Estimates for ideal, clean interfaces

We ran ML-predicted r2SCAN+rVV10 on R-3m MgAl2Se4(0001) on P63/mmc InGaO3(0001) and found that its interface separation energy is 0.25 J m-2.
When C2/c Ta6S(10-1) on Cmc21 Si2N2O(100) is calculated with ML-predicted r2SCAN+rVV10 (remark: this method failed a lab check: work of separation), the interface separation energy is 3.19 J m-2.
We ran ML-predicted r2SCAN+rVV10 on Ru₅Si₃(100) (Pbam) on a Pt(111) (Fm-3m) substrate and found that its interface separation energy is 4.34 J m-2.
We ran ML-predicted r2SCAN+rVV10 on Im-3 IrP3(100) on Fm-3m NaCl(100) and found that its interface separation energy is 0.26 J m-2.
We ran ML-predicted r2SCAN+rVV10 on SrS₂(001) (I4/mcm) on a MnO₂(100) (P4₂/mnm) substrate and found that its interface separation energy is 1.33 J m-2.
We ran ML-predicted r2SCAN+rVV10 on Ti(0001) (P6₃/mmc) on a HoTl(100) (Pm-3m) substrate and found that its interface separation energy is 3.16 J m-2.
When ZrH₂(101) (I4/mmm) on a SrMoO₄(001) (I4₁/a) substrate is calculated with ML-predicted r2SCAN+rVV10 (remark: this method failed a lab check: work of separation), the interface separation energy is 0.87 J m-2.
When HfB₁₂(111) (Fm-3m) on an AlGaN₂(010) (Pmc2₁) [wurtzite (10-10)] substrate is calculated with ML-predicted r2SCAN+rVV10 (remark: this method failed a lab check: work of separation), the interface separation energy is 3.02 J m-2.
When TbMg(110) (Pm-3m) on a Ba₃SiO₅(112) (I4/mcm) substrate is calculated with ML-predicted r2SCAN+rVV10 (remark: this method failed a lab check: work of separation), the interface separation energy is 0.8 J m-2.
We ran ML-predicted r2SCAN+rVV10 on BN(110) (F-43m) on a Cu₂SiSe₃(010) (Cc) substrate and found that its interface separation energy is 0.31 J m-2.
When Ca₃PN(110) (Pm-3m) on a ScVO₄(101) (I4₁/amd) substrate is calculated with ML-predicted r2SCAN+rVV10, the interface separation energy is 1.78 J m-2.
We ran ML-predicted r2SCAN+rVV10 on Mo₅Ge₃(110) (I4/mcm) on a CoGa(110) (Pm-3m) substrate and found that its interface separation energy is 3.32 J m-2.